Ba3Sn2O7 (Cmc21), (110) surface, from the bulk band edges by ML-DFT (r2SCAN) => valence band maximum below the vacuum level 5.69 eV
Ca12TeSe2S9 (R3m) by ML-DFT (r2SCAN) => hole effective mass 0.82 m0
Sr(111) on KCl(110) (rock salt structure) by ML-r²SCAN+rVV10 (remark: this method failed a lab check) => work of separation 0.32 J/m²
BaHfxTi1−xO3 (x = 0.75)/SrxPb1−xHfO3 (x = 0.5) interface, strained to AgNbO3 (001) by an ML model of a dielectric-dependent hybrid with spin–orbit coupling (remark: this method failed a lab check) => CBO (Sr0.5Pb0.5HfO3 relative to BaHf0.75Ti0.25O3) 0.56 eV
tetragonal Sn(110) deposited on cubic ZrMo2(110) by ML-r²SCAN+rVV10 (remark: this method failed a lab check) => work of separation 3.45 J/m²
Hf-terminated orthorhombic perovskite-structured SrHfO3(101) with a Zn(0001) overlayer by ML-r²SCAN+rVV10 with HSE06 band edges => Ec − EF at the interface 2.52 eV
Y2O2Te (I4/mmm), (001) surface by ML-r²SCAN+rVV10 => valence band maximum below the vacuum level 6.21 eV
interface between Ta3Si and HfSiO4 by ML-DFT (r2SCAN) (remark: a learned potential made the glass; this method failed a lab check) => effective work function 4.17 eV
Mg3As2P12Ru2Pb2 (P1) by ML-DFT (r2SCAN) => formation energy per atom -0.37 eV atom⁻¹
V6Mn2Sn (C2/m) by ML-DFT (r2SCAN) => predicted VBM–CBM gap 0.00 eV
Zn2AlAsO6 (C2/c) by ML-DFT (r2SCAN) => hole effective mass 3.23 m0
interface between largely disordered Be3W and HfO2 by ML-DFT (r2SCAN) (remark: a learned potential made the glass; this method failed a lab check) => effective work function 3.81 eV
AlB2P3 (Cc), (Al_B + B_Al) defect complex, charge: 0 by ML-DFT (r2SCAN) => energy required to interchange two atoms on nearby lattice sites 1.59 eV
Np3PaF20 (Cmcm) by ML-r²SCAN+rVV10 => predicted VBM–CBM gap 1.06 eV
FeCo4Ni3 (102) surface (Pmmm) by ML-DFT (r2SCAN) => surface energy 2.52 J/m²
amorphous hafnium zirconium gallium oxide (Zr/(Hf+Zr+Ga) = 0.16, Ga/(Hf+Zr+Ga) = 0.1) by ML-r²SCAN+rVV10 (remark: a learned potential made the glass) => material density 8.50 g/cm3